ML-r2SCAN+rVV10 with HSE06 band edges predicts that Ga on Si's site in Ag2CdSiSe3S [Cm] (remark: further charges may be stable) has an E(0/-) - E_VBM of 0.09 eV. ML-r2SCAN with HSE06 band edges predicts that a Pb-for-Bi substitution in La₂Be₂Cu₂GeBi₂S₁₀ [P2₁2₁2₁, No. 19] (remark: further charges may be stable) has an E(0/-) - E_VBM of 0.19 eV. ML-r2SCAN+rVV10 with HSE06 band edges gives a N-for-S substitution in Rb₂AgNbS₄ [Fddd, No. 70] (remark: further charges may be stable) an E(0/-) - E_VBM of 1.15 eV. ML-HSE06 gives a Mn-for-S substitution in FeTeS₄ [C2/m, No. 12] (remark: further charges may be stable) an E(0/-) - E_VBM of 0.56 eV. ML-HSE06 predicts that a N-for-O substitution in TiSiO₄ (titanium orthosilicate) [F-43m, No. 216] (remark: further charges may be stable) has an E(0/-) - E_VBM of 2.99 eV. ML-r2SCAN with HSE06 band edges gives the As self-interstitial in LaAs (lanthanum arsenide) [P6₃mc, No. 186] (remark: further charges may be stable) an E(0/-) - E_VBM of 0.46 eV. ML-HSE06 predicts that a P-for-S substitution in Na₄PbSi₂S₆ [C2, No. 5] (remark: further charges may be stable) has an E(0/-) - E_VBM of 0.83 eV. ML-r2SCAN with HSE06 band edges gives antisite S on the Zn sublattice in Mg₂Zn₂Se₃S₆ [Pna2₁, No. 33] (remark: further charges may be stable) an E(0/-) - E_VBM of 1.52 eV.